* non-crystalline germanium-silicon-tellurium-selenium (10 at.% Ge, 4 at.% Si, 27 at.% Te and 59 at.% Se): ML-r²SCAN+rVV10 (remark: a learned potential made the glass) material density 4.6 g/cm^3
* amorphous Si47Zn27Ge26 oxide: ML-r²SCAN+rVV10 (remark: a learned potential made the glass) material density 3.3 g/cm^3
* non-crystalline germanium-antimony-selenium-sulfur (15 at.% Ge, 36 at.% Sb, 8 at.% Se and 41 at.% S): ML-r²SCAN+rVV10 (remark: a learned potential made the glass) material density 4.4 g/cm^3
* non-crystalline Ta₁₃.₈Bi₁₂.₈La₇.₉O₆₅.₅: ML-r²SCAN+rVV10 (remark: a learned potential made the glass) material density 7.9 g/cm^3
* non-crystalline germanium-arsenic-tellurium-selenium (30 at.% Ge, 17 at.% As, 4 at.% Te and 49 at.% Se): ML-r²SCAN+rVV10 (remark: a learned potential made the glass) material density 4.5 g/cm^3
* non-crystalline magnesium-antimony-selenium (9 at.% Mg, 28 at.% Sb and 63 at.% Se): ML-r²SCAN+rVV10 (remark: a learned potential made the glass) material density 5.0 g/cm^3
* amorphous cobalt-strontium-silicon (74 at.% Co, 10 at.% Sr and 16 at.% Si): ML-r²SCAN (remark: a learned potential made the glass) material density 6.9 g/cm^3
* non-crystalline gallium-arsenic-selenium (4 at.% Ga, 22 at.% As and 74 at.% Se): ML-r²SCAN+rVV10 (remark: a learned potential made the glass) material density 4.4 g/cm^3
* non-crystalline Zr₂₀.₁Te₇.₇W₄.₂O₆₈.₁: ML-r²SCAN+rVV10 (remark: a learned potential made the glass) material density 5.6 g/cm^3
* non-crystalline Zn₂₅.₅Si₉.₆Hf₆.₇O₅₈.₂: ML-r²SCAN+rVV10 (remark: a learned potential made the glass) material density 5.5 g/cm^3
* non-crystalline Si₂₁.₄Hf₁₄.₁Sc₂.₇O₃₅.₂N₂₆.₆: ML-r²SCAN+rVV10 (remark: a learned potential made the glass) material density 5.6 g/cm^3
* non-crystalline Nb₂₃.₄Sr₉.₁O₆₇.₅: ML-r²SCAN+rVV10 (remark: a learned potential made the glass) material density 4.5 g/cm^3
* amorphous As49In39Mg12 oxide: ML-r²SCAN+rVV10 (remark: a learned potential made the glass) material density 5.3 g/cm^3
* non-crystalline Hf₂₀.₂La₁₀.₅Zr₈.₂O₃₈.₅N₂₂.₆: ML-r²SCAN+rVV10 (remark: a learned potential made the glass) material density 7.8 g/cm^3
* amorphous Al90Zn6Si4 oxide: ML-r²SCAN+rVV10 (remark: a learned potential made the glass) material density 3.3 g/cm^3
* non-crystalline Si₂₁.₇Ga₁₀.₂Zr₃.₂O₆₅: ML-r²SCAN+rVV10 (remark: a learned potential made the glass) material density 3.0 g/cm^3